According to ML-r2SCAN+rVV10 with HSE06 band edges, F on Se's site in LaSe2 [P21/c] (in the growth that favours it most) (remark: further charges may be stable) has a formation energy with Fermi level in mid gap of 1.22 eV.